All results below come from a machine-learned surrogate that estimates what the named method would give; none is a calculation or measurement. Some random noise has been added.

For the complex formed when an extra Mo atom between lattice sites joins a vacancy with three N on neighbouring lattice sites in germanium, the interstitial detachment energy (cost of moving the added interstitial far from the cluster, all species neutral) expected from ML-HSE06 is 3.37 eV.
The ML-HSE06 prediction for the pair dissociation energy (energy needed to split the neutral pair into isolated neutral defects) of one Si atom in place of a host Ge atom in the first coordination shell of Se at a site normally held by Ge in germanium is about 0.0 eV.
What does ML-HSE06 give for the total binding energy (energy released on assembling the neutral cluster from isolated neutral defects) of a vacancy decorated with one Se and two Ga on adjacent substitutional sites in silicon? 5.6 eV.
The ML-HSE06 functional places the pairwise binding energy for the Sb_Si substitutional defect directly beside W substituting for Ge in SiGe, ordered as zinc blende (the real alloy is random) (remark: all defects neutral) at 1.57 eV.
ML-HSE06 puts the interstitial-to-cluster binding energy for a dopant-vacancy complex of composition Bi4V in germanium with a single H interstitial attached (remark: all defects neutral) at about 0.83 eV.
For the nearest-neighbour pair of the Zr-on-Si substitution and a single H atom replacing Si in SiGe, ordered as zinc blende (the real alloy is random), the complex binding energy (sum of the two neutral formation energies minus that of the neutral pair) at the ML-HSE06 level of theory is 1.55 eV.
Using ML-HSE06, we find that the total association energy (energy released when the vacancy and all dopants come together, all species neutral) for a vacancy decorated with one Sn and three N on adjacent substitutional sites in germanium is about 5.43 eV.
Property: incremental binding energy (separate cluster and interstitial minus the combined complex, all neutral); system: the B interstitial trapped by a vacant site bordered by four Zn in substitutional positions in Si; ML-HSE06 value: 2.3 eV.
For a vacancy with two S and one Te on neighbouring lattice sites in germanium, the total binding energy (neutral cluster relative to all its separate neutral parts, positive if bound) expected from ML-HSE06 is 6.4 eV.
Q: What is the ML-HSE06 neutral complex binding energy for interstitial Mn adjacent to substitutional Re on the Si site in SiGe, ordered as zinc blende (the real alloy is random)? A: 1.86 eV.
